Values estimated by a neural network for possibly hypothetical materials:

ML-r2SCAN predicts that amorphous Hf0.45Y0.29Zr0.26O1.86 (remark: a learned potential made the glass) has a zero-frequency dielectric constant of 20.6.
ML-r2SCAN gives amorphous In0.41Ga0.29Al0.22Sn0.08O1.54 (remark: a learned potential made the glass) a zero-frequency dielectric constant of 13.0.